amorphous In50Al50 oxide was studied in ML-r2SCAN+rVV10 (remark: a learned potential made the glass), where its Young's modulus equals 124 GPa.